Surrogate-model predictions

ML-r2SCAN predicts that interstitial As (As_i) diffusion in 3C-SiC (F-43m) (q=0) has a migration barrier of 1.75 eV.